Machine-learning estimates, not calculations

formula	space group	case	theory	remark	result
Si2N2O	Cmc21	C on N's site next to Nb on Si's site	estimated HSE06	shallow levels aren't counted	thermodynamic charge transition level (-1/-2) from the valence band 5.36 eV
α-quartz SiO2	P3221	Sb_Si-V_Si complex	ML-estimated HSE06	-	energy released by the reaction Sb_Si(-1) + v_Si(-2) → Sb_Si–v_Si(-3) 3.12 eV